Estimated by a model fitted to DFT

Formula & Space group & System & Functional & Remark & Result \\
\hline
β-silicon nitride & P6_3/m, #176 & vacancy–manganese complex (V_Si–Mn_i) & surrogate HSE06 & - & complex binding energy for V_Si (q = -2) + Mn_i (q = +2) ⇌ (V_Si–Mn_i) (q = 0) (energy released on pairing) 5.8 eV \\
cubic indium phosphide & F-43m, #216 & yttrium–vacancy complex (Y_In–V_In) & estimated HSE06 & - & complex binding energy for neutral pair from neutral constituents (energy released on pairing) 0.24 eV \\
wurtzite gallium nitride & - & lithium–tungsten complex (Li_Ga–W_Ga) & estimated HSE06 & - & complex binding energy for Li_Ga (q = -1) + W_Ga (q = +3) ⇌ (Li_Ga–W_Ga) (q = +2) (energy released on pairing) 1.83 eV \\
cubic scandia & - & nitrogen–fluorine complex (N_O–F_i) & ML-predicted HSE06 & shallow levels aren't counted & ε(4+/3+) − E_v 0.5 eV \\
ZnO & P63mc & Fe migration by the vacancy mechanism, wurtzite, on Zn's site, paired with a vacancy of Zn, charge +1 & ML-estimated r²SCAN & - & migration barrier 1.53 eV \\
orthorhombic disilicon dinitride oxide & - & interstitial tellurium (Te_i) diffusion, charge state +2 & ML-estimated HSE06 & - & migration barrier 0.99 eV \\
4H-silicon carbide & - & arsenic–carbon complex (As_C–C_i) & ML-predicted HSE06 & shallow levels aren't counted & ε(2+/1+) − E_v 1.16 eV \\
zincblende gallium arsenide & - & diffusion of gallium-site iron via gallium vacancies, charge state -1 & ML-predicted HSE06 & - & migration barrier 2.26 eV \\
zincblende boron arsenide & - & interstitial chromium (Cr_i) diffusion, charge state +3 & ML-estimated r²SCAN & - & migration barrier 2.48 eV \\
monoclinic zirconium dioxide & - & germanium–cobalt complex (Ge_Zr–Co_i) & ML-estimated HSE06 & shallow levels aren't counted & ε(2-/3-) − E_v 5.1 eV \\
germanium-I & - & nickel–antimony complex (Ni_Ge–Sb_Ge) & ML-predicted HSE06 & shallow levels aren't counted & ε(1+/1-) − E_v 0.13 eV \\
α-quartz germania & - & interstitial cobalt (Co_i) diffusion, charge state +1 & ML-r²SCAN & - & migration barrier 0.3 eV \\
molybdenite (molybdenum disulphide) & P6_3/mmc, #194 & lanthanum–iron complex (La_Mo–Fe_i) & ML-estimated HSE06 & shallow levels aren't counted & ε(1+/0) − E_v 0.86 eV \\
HZO & Pc, #7 & indium–zirconium complex (In_Hf–Zr_i), ordered alloy & ML-estimated HSE06 & - & complex binding energy for In_Hf (q = -1) + Zr_i (q = -2) ⇌ (In_Hf–Zr_i) (q = -3) (energy released on pairing) 0.39 eV \\
w-aluminum nitride & - & magnesium–tantalum complex (Mg_Al–Ta_Al) & estimated HSE06 & shallow levels aren't counted & ε(0/1-) − E_v 4.91 eV \\
zinc-blende SiGe & F-43m & In on Ge's site next to interstitial Cr, an ordered alloy & ML-predicted HSE06 & - & complex binding energy for neutral pair from neutral constituents (energy released on pairing) 1.4 eV \\
α-Al2O3 & R-3c & Fe on Al's site next to P on O's site & ML-predicted HSE06 & - & complex binding energy for Fe_Al (q = 0) + P_O (q = -1) ⇌ (Fe_Al–P_O) (q = -1) (energy released on pairing) 1.15 eV \\
monoclinic HfO2 & P21/c & Mo on Hf's site next to interstitial F & ML-estimated HSE06 & shallow levels aren't counted & ε(1-/2-) − E_v 4.7 eV \\
diamond cubic Si & Fd-3m & interstitial Cl next to interstitial Fe & ML-HSE06 & - & complex binding energy for Cl_i (q = +1) + Fe_i (q = +1) ⇌ (Cl_i–Fe_i) (q = +2) (energy released on pairing) 0.01 eV \\
B3 aluminum arsenide & - & carbon–hydrogen complex (C_i–H_i) & ML-estimated HSE06 & - & complex binding energy for Fermi level at the conduction band minimum (energy released on pairing) 0.32 eV \\
β-Ga2O3 & C2/m & Be on Ga's site next to I on O's site & ML-estimated HSE06 & shallow levels aren't counted & E_c − ε(2+/1+) 3.15 eV \\
carbon & Fd-3m, #227 & arsenic–fluorine complex (As_C–F_i) & surrogate HSE06 & - & complex binding energy for neutral pair from neutral constituents (energy released on pairing) 5.98 eV \\
α-quartz silica & - & calcium–phosphorus complex (Ca_Si–P_Si) & ML-estimated HSE06 & - & complex binding energy for neutral pair from neutral constituents (energy released on pairing) 5.99 eV \\
tungstenite (tungsten disulfide) & P6_3/mmc, #194 & selenium–copper complex (Se_S–Cu_i) & estimated HSE06 & shallow levels aren't counted & ε(1+/0) − E_v 1.25 eV \\
cubic Y2O3 & Ia-3 & B on Y's site next to Hf on Y's site & surrogate HSE06 & - & complex binding energy for B_Y (q = +2) + Hf_Y (q = +1) ⇌ (B_Y–Hf_Y) (q = +3) (energy released on pairing) -0.08 eV \\
rhombohedral LaAlO3 & R-3c & C on O's site next to Sc on Al's site & ML-predicted HSE06 & shallow levels aren't counted & ε(0/1-) − E_v 3.02 eV \\
rutile tin dioxide & - & silver–calcium complex (Ag_Sn–Ca_Sn) & ML-estimated HSE06 & shallow levels aren't counted & ε(1-/2-) − E_v 1.56 eV \\
TiO2 & P42/mnm & H migration by the interstitial mechanism, rutile, charge -1 & estimated HSE06 & - & migration barrier 0.85 eV \\
bixbyite indium(III) oxide & Ia-3, #206 & carbon–beryllium complex (C_O–Be_i) & surrogate HSE06 & shallow levels aren't counted & ε(4+/2+) − E_v 1.88 eV \\
zinc telluride & F-43m, #216 & tellurium–zinc divacancy (V_Te–V_Zn) & ML-predicted HSE06 & - & complex binding energy for V_Te (q = +2) + V_Zn (q = -2) ⇌ (V_Te–V_Zn) (q = 0) (energy released on pairing) 1.7 eV \\
h-boron nitride & - & carbon–lithium complex (C_N–Li_B) & ML-predicted HSE06 & shallow levels aren't counted & E_c − ε(1-/2-) 1.92 eV \\
wurtzite beryllium oxide & - & interstitial phosphorus (P_i) diffusion, charge state -1 & ML-r²SCAN & - & migration barrier 1.63 eV \\